These calculated values have been blurred a little, so none is exact.

Note on cubic ZnSe (110)/cubic LaP (100): valence band offset (ZnSe relative to LaP) with approximate r²SCAN+rVV10 with HSE06 band edges is about -0.38 eV.
Here the valence band offset (TiPtGe relative to ZnRh2O4) for cubic TiPtGe (100)/spinel ZnRh2O4 (100) is given by approximate r²SCAN+rVV10 with HSE06 band edges as about 1.0 eV.
The entry for trigonal TiS2 (0001)/InSe (0001) (P6_3/mmc) records the approximate r²SCAN+rVV10 with HSE06 band edges valence band offset (TiS2 relative to InSe) as -0.18 eV.
What does approximate r²SCAN+rVV10 with HSE06 band edges give for the valence band offset (BaSb2O6 relative to LiI) of P-31m BaSb2O6(11-20) on Fm-3m LiI(100)? -2.76 eV.
Approximate r²SCAN+rVV10 with HSE06 band edges | F-43m BAs(110) on Pnma SrSnO3(001) | valence band offset (BAs relative to SrSnO3) | 3.30 eV
Approximate r²SCAN+rVV10 with HSE06 band edges | SiO2 (001) (I-42d)/cubic LiBr (100) | valence band offset (SiO2 relative to LiBr) | about -2.18 eV
Going by approximate r²SCAN+rVV10 with HSE06 band edges, the valence band offset (MnPS3 relative to InGaO3) for C2/m MnPS3(001) on P63/mmc InGaO3(0001) should be about 1.2 eV.
For the valence band offset (HfS2 relative to ZnS) for trigonal HfS2 (0001)/hexagonal ZnS (10-10) [4H polytype], the approximate r²SCAN+rVV10 with HSE06 band edges value is about -0.29 eV.
The predicted valence band offset (HfO2 relative to Ba3P4) for cubic HfO2 (111)/orthorhombic Ba3P4 (100), using approximate r²SCAN+rVV10 with HSE06 band edges, is -4.1 eV.
We consider monoclinic La2Si2O7 (001)/tetragonal MnO2 (101), for which the approximate r²SCAN+rVV10 with HSE06 band edges valence band offset (La2Si2O7 relative to MnO2) is -0.12 eV.
Q: What is the approximate r²SCAN+rVV10 with HSE06 band edges valence band offset (RbMnF3 relative to InAs) for cubic RbMnF3 (100)/cubic InAs (100)? A: about -2.0 eV.
The approximate r²SCAN+rVV10 with HSE06 band edges number for the valence band offset (IrP3 relative to ZrO2) of cubic IrP3 (100)/t-ZrO2 (001) is about 5.04 eV.
Question: For rhombohedral Ga2O3 (0001)/rhombohedral CaCO3 (0001), what is the valence band offset (Ga2O3 relative to CaCO3) in approximate r²SCAN+rVV10 with HSE06 band edges? Answer: about -0.12 eV.
